Estimates, from a fitted model

Columns: ML-estimated band gap [electron-volts]; ML-estimated Debye temperature [K]; ML-estimated formation enthalpy [eV atom⁻¹]; ML-estimated bulk modulus B [GPa]; ML-estimated average volume per atom [Å³]
As9Ru: 0.63 331 -0.16 85 19.86
SnSb4Se7: 0.74 194 -0.30 40.4 27.0
Hf2SN2: 3.1 407 -1.99 179 14.17
ScF0.9Cl2.1 [Pm-3m, no. 221]: 5.8 302 -2.98 33.4 23.7
Y0.4Al0.6N: 4.0 602 -1.71 153 12.38
Na1.88K0.12CdSnS4: 2.6 205 -0.94 27.5 25.9
NbSn8S15: 1.2 227 -0.60 30.6 23.2
SeF6: 6.8 152 -1.62 6.9 14.77